Estimated by a model fitted to DFT

Calculations on La on the Al site paired with interstitial Co in wurtzite AlN (P63mc) with surrogate HSE06 yield a binding energy in the neutral charge state of 0.45 eV.

Calculations on Ca substituting for Si directly beside a single Fe atom replacing Si in sinoite (Si2N2O) with surrogate HSE06 yield a Fermi-level-dependent binding energy at the conduction band's bottom of -1.97 eV.